Estimated by a model fitted to DFT

When olivine-type BeAl2O4 (101) grown on anosovite-type Ta3N5 (110) is calculated with surrogate r2SCAN+rVV10, the ideal work of separation (W_sep) is 2 J m-2.
When Pbcn V2C(010) on Cmcm Hf3AlN(010) is calculated with surrogate r2SCAN+rVV10, the ideal work of separation (W_sep) is 4.2 J m-2.
We ran surrogate r2SCAN+rVV10 on Pm-3m NdHg(100) on Pm-3m TbHg(110) and found that its ideal work of separation (W_sep) is 2.3 J m-2.
When body-centered cubic W (110) grown on orthorhombic BaAg2 (112) is calculated with surrogate r2SCAN+rVV10, the ideal work of separation (W_sep) is 2.5 J m-2.
When rhombohedral Bi3Se4 (0001) grown on cubic TiRu (111) is calculated with surrogate r2SCAN+rVV10, the ideal work of separation (W_sep) is 2.4 J m-2.
We ran surrogate r2SCAN+rVV10 on orthorhombic Cr3C2 (001) grown on hexagonal TiB2 (10-11) and found that its ideal work of separation (W_sep) is 4.6 J m-2.
When Fm-3m Co2MnSn(111) on Fm-3m Cu(100) is calculated with surrogate r2SCAN+rVV10, the ideal work of separation (W_sep) is 3.3 J m-2.
We ran surrogate r2SCAN+rVV10 on cubic Ir (111) grown on rock-salt NbN (100) and found that its ideal work of separation (W_sep) is 3.9 J m-2.
We ran surrogate r2SCAN+rVV10 on body-centered cubic Nb (110) grown on tetragonal PbF4 (001) (remark: this method failed a lab check: work of separation) and found that its ideal work of separation (W_sep) is 7.2 J m-2.
When Pmmn RuB2(100) on I4122 CdAs2(100) is calculated with surrogate r2SCAN+rVV10 (remark: this method failed a lab check: work of separation), the ideal work of separation (W_sep) is 1.7 J m-2.
When cubic BP (111)B grown on trigonal SrMg2N2 (0001) is calculated with surrogate r2SCAN+rVV10, the ideal work of separation (W_sep) is 2.9 J m-2.
We ran surrogate r2SCAN+rVV10 on β-DyH2 (110) grown on rhombohedral LaAlO3 (10-14) (remark: this method failed a lab check: work of separation) and found that its ideal work of separation (W_sep) is 2 J m-2.
We ran surrogate r2SCAN+rVV10 on C2/m Ni3Sn4(100) on P21/m MoTe2(001) and found that its ideal work of separation (W_sep) is 1 J m-2.
When I4/mmm MoSi2(001) on P4/nmm LaCuOS(001) is calculated with surrogate r2SCAN+rVV10 (remark: this method failed a lab check: work of separation), the ideal work of separation (W_sep) is 2 J m-2.
When tetragonal Nb4N5 (001) grown on rutile-type IrO2 (110) is calculated with surrogate r2SCAN+rVV10, the ideal work of separation (W_sep) is 3.1 J m-2.
When hexagonal Hf3Al3C5 (0001) grown on tetragonal Nb5Si3 (101) is calculated with surrogate r2SCAN+rVV10, the ideal work of separation (W_sep) is 3 J m-2.
We ran surrogate r2SCAN+rVV10 on the LaOBr (001)/Tl (0001) interface (remark: this method failed a lab check: a work of adhesion's change between two substrates) and found that its separation work is 0.3 J m-2.
We ran surrogate r2SCAN+rVV10 on Mo(110) on Mg-ended KMgF3(001) (cubic perovskite structure) (remark: this method failed a lab check: a work of adhesion's change between two substrates) and found that its separation work is 0.6 J m-2.
When tetragonal MgSiAs2 (001) grown on orthorhombic As2O5 (100) is calculated with surrogate r2SCAN+rVV10, the ideal work of separation (W_sep) is 2.6 J m-2.
When P6/mmm YSi2(11-20) on Pm-3n Mo3Ga(110) is calculated with surrogate r2SCAN+rVV10, the ideal work of separation (W_sep) is 4.1 J m-2.
We ran surrogate r2SCAN+rVV10 on P-3m1 SiTe2(0001) on P63/mmc Mg(10-10) and found that its ideal work of separation (W_sep) is 1.2 J m-2.
When B1 HoS (100) grown on tetragonal Ir3Si (101) is calculated with surrogate r2SCAN+rVV10, the ideal work of separation (W_sep) is 2.6 J m-2.
When tetragonal WB (001) grown on bct In (110) is calculated with surrogate r2SCAN+rVV10, the ideal work of separation (W_sep) is 1.9 J m-2.
When Os(0001) on Bi2O3(010) (bismite structure) is calculated with surrogate r2SCAN+rVV10 (remark: this method failed a lab check: a work of adhesion's change between two substrates), the separation work is 1.1 J m-2.
When Pm-3m HfRu(110) on F-43m GaP(110) is calculated with surrogate r2SCAN+rVV10 (remark: this method failed a lab check: work of separation), the ideal work of separation (W_sep) is 2.8 J m-2.
We ran surrogate r2SCAN+rVV10 on D019 Ti3Al (10-10) grown on rhombohedral HgIn (10-14) and found that its ideal work of separation (W_sep) is 2.5 J m-2.
When orthorhombic BaNb2O6 (010) grown on monoclinic Cu2SiSe3 (010) is calculated with surrogate r2SCAN+rVV10, the ideal work of separation (W_sep) is 1.2 J m-2.
We ran surrogate r2SCAN+rVV10 on tetragonal TeO2 (101) grown on orthorhombic Rb2ZnCl4 (001) and found that its ideal work of separation (W_sep) is 0.3 J m-2.
We ran surrogate r2SCAN+rVV10 on orthorhombic Nb2B3 (111) grown on orthorhombic BaPd (010) and found that its ideal work of separation (W_sep) is 1.8 J m-2.
We ran surrogate r2SCAN+rVV10 on rutile-type RuO2 (101) grown on hexagonal FeSn (0001) and found that its ideal work of separation (W_sep) is 3.5 J m-2.
We ran surrogate r2SCAN+rVV10 on cubic LaRu2 (111) grown on face-centered cubic Pd (110) and found that its ideal work of separation (W_sep) is 4 J m-2.
We ran surrogate r2SCAN+rVV10 on tetragonal Hf3Si2 (111) grown on fcc Cu (111) and found that its ideal work of separation (W_sep) is 3.2 J m-2.